# Estimates from a network trained on simulations for real and hypothetical materials

Ti3Ru2Os2Pd2 (space group R-3m, no. 166) | ML-DFT-r2SCAN | predicted electronic band gap 0.00 eV
Sr6AgN (space group C2/m, no. 12) | ML-r²SCAN+rVV10 | predicted electronic band gap 0.00 eV
Cs8LiAg3Ge2Sb2Te4 (space group P21/c) | ML-vdW-DF3-opt2 | predicted electronic band gap 1.04 eV
NaCl-type GdO | ML-DFT-r2SCAN | predicted electronic band gap 0.00 eV
CaSn2P2 (space group P63/mmc, no. 194) | ML-r²SCAN+rVV10 | predicted electronic band gap 0.36 eV
C12H20S6 (space group I41/a) | ML-DFT-r2SCAN | predicted electronic band gap 3.84 eV
Ti2FeNiSb2 (space group I-42d) | ML-DFT-r2SCAN | predicted electronic band gap 0.80 eV
Zr6AlP2 (space group Cmcm, no. 63) | ML-DFT-r2SCAN | predicted electronic band gap 0.00 eV
Li2MgFeO4 (space group P2/c, no. 13) | ML-r²SCAN+U | predicted electronic band gap 1.11 eV
Co3Sb2Ir5Pd8 (space group R3m, no. 160) | ML-DFT-r2SCAN | predicted electronic band gap 0.00 eV
Zr5Co8CuNi2 (space group Amm2) | ML-DFT-r2SCAN | predicted electronic band gap 0.00 eV
ScSSe2 (space group Pm, no. 6) | ML-r²SCAN+rVV10 | predicted electronic band gap 0.35 eV
La2NiZn5 (space group Cccm, no. 66) | ML-r²SCAN+U | predicted electronic band gap 0.00 eV
Ti2MoGe5 (space group P-4m2, no. 115) | ML-r²SCAN+rVV10 | predicted electronic band gap 0.00 eV
CuNiFeS4 (space group Imma) | ML-r²SCAN+rVV10 | predicted electronic band gap 0.00 eV
Pd2FeSn (space group I4/mmm) | ML-DFT-r2SCAN | predicted electronic band gap 0.00 eV